Estimated by a model fitted to DFT

## 4H-silicon carbide, K_Si–Pt_Si complex
surrogate HSE results
binding energy (positive if they attract) (K_Si(-2) + Pt_Si(-1) → K_Si–Pt_Si(-3)): 0.24 eV